Values estimated by a neural network for materials that may not exist (not calculations).

Q: What does ML-DFT (r2SCAN) give for Mg16Te7Se7S2 in Pm?
A: The birefringence is 0.014.

Task: estimate the ML-hybrid DFT (HSE06) result for zinc indate in Imma.
Answer: birefringence 0.023

Task: estimate the ML-r2SCAN, of the electrons alone, at long wavelengths result for HgSrO2 in Pnma.
Answer: birefringence 0.260

Q: What does ML-r2SCAN and r2SCAN+rVV10 give for ZnPrCsSe3 in Cmcm?
A: The birefringence is 0.331.

Q: What does ML-hybrid DFT (HSE06) give for Sc2CoSe4 in Cm?
A: The birefringence is 0.165.

Task: estimate the ML-hybrid DFT (HSE06) result for ReUO6 in P4322.
Answer: birefringence 0.042

Q: What does ML-DFT (r2SCAN) give for BaTi4As6O24 in R-3?
A: The birefringence is 0.027.

Task: estimate the ML-HSE06, on the structure from r2SCAN+U, of the electrons alone, at long wavelengths result for Ti4Co3BaO12 in P2.
Answer: birefringence 0.070

Q: What does ML-hybrid DFT (HSE06) give for Ti2SiPd9O24 in R-3c?
A: The birefringence is 0.254.

Q: What does ML-HSE06, of the electrons alone, at long wavelengths give for ZrAl2O5 in Cmcm?
A: The birefringence is 0.054.

Q: What does ML-HSE06, of the electrons alone, at long wavelengths give for Zr3Lu8GeS15O5 in C2/c?
A: The birefringence is 0.074.

Task: estimate the ML-hybrid DFT (HSE06) result for C2H6NaN4O4As in Fdd2.
Answer: birefringence 0.092

Q: What does ML-DFT (r2SCAN) give for Sc7RhGeO8 in F-43m?
A: The birefringence is 0.052.

Task: estimate the ML-PBE0, of the electrons alone, at long wavelengths result for Cs6MgF8 in R-3.
Answer: birefringence 0.004

Task: estimate the ML-hybrid DFT (HSE06) result for Sr2TiO8H8 in P21/c.
Answer: birefringence 0.025

Q: What does ML-hybrid DFT (HSE06) give for BCoTeO6 in P-31c?
A: The birefringence is 0.134.